Estimated by a model fitted to DFT

Task: estimate the ML-estimated r²SCAN+rVV10 result for Pbcn Mo2C(010) on R-3m B6O(10-11) (remark: this method failed a lab check: work of separation).
Answer: work of separation (WoS) 4.41 J/m2